crystal; space group; case; method; remark; result
amorphous Zn47Al38Ga9Ti6 oxide; -; -; ML-r2SCAN+rVV10; a learned potential made the glass; modulus of elasticity 110 GPa
Cr3Si/GaSb (110); -; -; ML-r2SCAN meta-GGA; -; areal energy density of the interface 2.00 J/m²
HfReC2; P63/mmc; (10-10) surface; ML-r2SCAN meta-GGA; -; work function Φ 4.06 eV
tetragonal Ga1 Zr1 (112) surface; I4_1/a; -; ML-r2SCAN meta-GGA; -; work function Φ 4.14 eV
orthorhombic Cs1 Na2 O4 Rb1 Zr1; Ima2; La_Rb center; ML-r2SCAN with HSE06 band edges; further charges may be stable; charge-state transition level (0/-) referenced to the VBM 4.88 eV
amorphous Sr90Al10 oxide; -; -; ML-r2SCAN meta-GGA; a learned potential made the glass; static relative permittivity 13.4
orthorhombic Ir1 O4 Pb1 (100) surface; Cmmm; -; ML-r2SCAN meta-GGA; -; surface energy σ 0.77 J/m²
OsPtAl2; P4/mmm; (111) surface; ML-r2SCAN meta-GGA; -; work function Φ 5.05 eV
monoclinic Ga1 In1 Li2 S2 Se2 (110) surface; C2; -; ML-r2SCAN+rVV10; -; surface energy σ 0.58 J/m²
monoclinic Mo11 Te4 (001) surface; P2/m; -; ML-r2SCAN meta-GGA; -; surface energy σ 0.09 J/m²
cubic Cd1 Te1; F-43m; Tm_Cd center; ML-r2SCAN+rVV10 with HSE06 band edges; "further charges may be stable; 4f levels left out"; charge-state transition level (+/0) referenced to the VBM 1.56 eV
monoclinic La2 Nb1 Se12 Ta1 Ti2; P2; -; ML-PBE0; -; low-frequency dielectric constant 30.9
cubic N1 Zr1; Fm-3m; -; ML-r2SCAN, quasi-harmonic to first order; -; average linear CTE at room temperature (r2SCAN) 6.7 10⁻⁶/K
amorphous Si89B5Sn6 oxide; -; -; ML-r2SCAN meta-GGA; a learned potential made the glass; static relative permittivity 4.09
tetragonal B2 Fe6 Ge1; P4/mmm; -; ML-r2SCAN meta-GGA; -; direction-averaged coefficient of linear thermal expansion (CLTE) at room temperature 10.8 10⁻⁶/K
Cs2Ba2(CO3)3; I213; (111) surface; ML-r2SCAN+U; -; surface energy σ 0.40 J/m²